Machine-learning estimates, not calculations

Within ML-estimated r2SCAN+rVV10, hexagonal NbN(10-12)/fcc Pt(111) is found to have an interfacial work of separation of 5.19 J m-2.
Rh(001) on TiAl-ended Ti3AlN(111) (antiperovskite structure) was studied in ML-estimated r2SCAN+rVV10 (remark: this method has passed no lab check, and failed one on pairs that react), where its interfacial work of separation equals 6.14 J m-2.
Within ML-estimated r2SCAN+rVV10, tetragonal AgTaF6(001)/orthorhombic CsCuO(100) is found to have an interfacial work of separation of 1.05 J m-2.
cubic YB6(110)/tetragonal Pt3Ge(112) was studied in ML-estimated r2SCAN+rVV10, where its interfacial work of separation equals 3.5 J m-2.
tetragonal W5Si3(101)/rhombohedral KLaTe2(0001) was studied in ML-estimated r2SCAN+rVV10 (remark: this method failed a lab check: work of separation), where its interfacial work of separation equals 0.36 J m-2.
rock-salt LaBi(100)/trigonal BaMg2Bi2(10-11) was studied in ML-estimated r2SCAN+rVV10 (remark: this method failed a lab check: work of separation), where its interfacial work of separation equals 0.84 J m-2.
Within ML-estimated r2SCAN+rVV10, fcc Pb(100)/hexagonal MnTe(0001) (remark: this method failed a lab check: work of separation) is found to have an interfacial work of separation of 0.56 J m-2.
Within ML-estimated r2SCAN+rVV10, FeB-type ZrGe(001)/Heusler Co2MnGe(111) is found to have an interfacial work of separation of 4.13 J m-2.
Within ML-estimated r2SCAN+rVV10, fcc Pb(111)/cubic Pd16S7(110) is found to have an interfacial work of separation of 2.24 J m-2.
L12 NbIr3(100)/cubic LuRh2(111) was studied in ML-estimated r2SCAN+rVV10, where its interfacial work of separation equals 5.13 J m-2.
orthorhombic SrNbO3(010)/cubic LaMg2(100) was studied in ML-estimated r2SCAN+rVV10, where its interfacial work of separation equals 1.88 J m-2.
Within ML-estimated r2SCAN+rVV10, Im-3m Li(100) on P21/c LaVO4(010) (remark: this method failed a lab check: work of separation) is found to have an interfacial work of separation of 1.35 J m-2.
Within ML-estimated r2SCAN+rVV10, P6/mmm ThIr5(11-21) on Im-3m Mo(110) is found to have an interfacial work of separation of 4.97 J m-2.
Within ML-estimated r2SCAN+rVV10, bcc Ta(100)/trigonal TiTe2(0001) is found to have an interfacial work of separation of 2.08 J m-2.
Within ML-estimated r2SCAN+rVV10, tetragonal Zr2Ni(110)/L12 VIr3(111) is found to have an interfacial work of separation of 5.09 J m-2.
Fm-3m Pd(110) on Pnma CaTiO3(100) was studied in ML-estimated r2SCAN+rVV10 (remark: this method failed a lab check: work of separation), where its interfacial work of separation equals 1.37 J m-2.